Estimated by a model fitted to DFT

Compound; Method; Remark; Result
diamond-structured C(001)/Ir(001) interface; ML-predicted r2SCAN+rVV10; this method failed its lab check; reversible work per unit area to separate the interface into two free surfaces 4.08 J m⁻²
Th(110)/tetragonal BaTiO₃(210) stack; ML-predicted r2SCAN+rVV10; this method failed a lab check: work of separation; work per unit area to separate the interface into two free surfaces 2.56 J m⁻²
LaCd(111)/GaAsO₄(0001) stack; ML-predicted r2SCAN+rVV10; this method failed a lab check: work of separation; work per unit area to separate the interface into two free surfaces 3.31 J m⁻²
CsPbCl₃(100)/TlCl(100) stack; ML-predicted r2SCAN+rVV10; -; work per unit area to separate the interface into two free surfaces 0.43 J m⁻²